{"formula": "Ca2PbSnTe4 (calcium lead tin telluride)", "sg": "P4/mmm, #123", "xc": "ML-hybrid DFT (HSE06)", "estimated smallest valence-to-conduction band separation at the same k-point [eV]": 0.8}
{"formula": "intermetallic Re3Ga2Bi4", "sg": "Fdd2, #43", "xc": "ML-r2SCAN+rVV10", "energy change from FM to the most stable non-FM ordering [meV per magnetic atom]": 1}